Machine-learning estimates, not calculations

Within surrogate r²SCAN+rVV10, the titanium monoboride (001) [Pnma]/potassium nitrate (11-20) [R3m] interface (remark: this method failed a lab check: work of separation) is found to have an ideal work of separation (W_sep) of 4.09 J m-2.
Within surrogate r²SCAN+rVV10, the tantalum diboride (10-12) [P6/mmm]/lithium hydride (100) [Fm-3m] interface (remark: this method failed a lab check: work of separation) is found to have an ideal work of separation (W_sep) of 1.71 J m-2.